Approximate values from a learned model for known or invented materials (not simulated directly)

1. orthorhombic zirconium germanide (Zr6Ge5) (Ibam): ML-r2SCAN shear modulus 79 GPa
2. triclinic Ga2SeTe3Zn (P1): ML-r2SCAN+rVV10 shear modulus 23.4 GPa
3. tetragonal lanthanum indium oxide (LaInO) (P4/nmm): ML-r2SCAN shear modulus 17.8 GPa
4. cubic O7RhSiTc (P213): ML-r2SCAN+U+rVV10 shear modulus 36.6 GPa
5. tetragonal yttrium germanide (YGe2) (I41/amd): ML-r2SCAN shear modulus 18.3 GPa
6. CaLaMnNbO6 (Fdd2): ML-r2SCAN+U shear modulus 61 GPa
7. CdAl4As4S (Cm): ML-r2SCAN+rVV10 shear modulus 37.0 GPa
8. tetragonal Zr2Pt2Ag intermetallic (P4/mbm): ML-r2SCAN shear modulus 52 GPa
9. orthorhombic calcium scandium oxide (Ca2Sc2O5) (Pmna): ML-r2SCAN shear modulus 63 GPa
10. BiTeI (P3m1): ML-r2SCAN+rVV10 shear modulus 12.3 GPa
11. triclinic sodium nickel selenide (NaNi9Se10) (P-1): ML-r2SCAN shear modulus 27.0 GPa
12. monoclinic CFeSeY2 (Cm): ML-r2SCAN shear modulus 52 GPa
13. cubic aluminum zinc carbide (Al6Zn2C) (Fm-3m): ML-r2SCAN shear modulus 44.4 GPa
14. hexagonal scandium cadmium aluminum oxide (Sc3CdAlO7) (P63): ML-r2SCAN shear modulus 69 GPa
15. orthorhombic bismuth oxyfluoride (BiOF) (Pmn21): ML-r2SCAN shear modulus 29.3 GPa
16. triclinic C10H13NO (P1): ML-r2SCAN shear modulus 5.0 GPa
17. triclinic CaCuFeMnNd4O10 (P1): ML-r2SCAN+U shear modulus 54 GPa
18. cubic BiCu3Mn4Lu12 intermetallic (Im-3): ML-r2SCAN shear modulus 38.0 GPa
19. LiRhIn2 (Fm-3m): ML-r2SCAN shear modulus 40.2 GPa
20. MnCrNi18Ge2O26 (I4/mmm): ML-r2SCAN+U shear modulus 100 GPa
21. triclinic copper hafnium oxide (Cu3HfO4) (P-1): ML-r2SCAN shear modulus 34.7 GPa
22. LuSc2Ba2 (P-3m1): ML-r2SCAN+D4 shear modulus 11.0 GPa
23. Ta2Zn2Ru13O3 (Immm): ML-PBEsol shear modulus 135 GPa
24. orthorhombic magnesium gallium oxide (Mg2Ga2O5) (Ima2): ML-PBEsol shear modulus 71 GPa